Zn(0001) on AlF3(10−10) (rhombohedral trifluoride structure) by ML-r²SCAN+rVV10 with HSE06 band edges -> electron barrier height 1.9 eV
Cr(110)/olivine-structured Mg₂SiO₄(100) by ML-r²SCAN+rVV10 with HSE06 band edges -> electron barrier height 2.7 eV
CuZn(110)/Si₃N₄(0001) (α-silicon nitride type) by ML-r²SCAN+rVV10 with HSE06 band edges -> electron barrier height 4.0 eV
Nb(110)/rutile-structured SnO₂(110) by ML-r²SCAN+rVV10 with HSE06 band edges -> electron barrier height -0.5 eV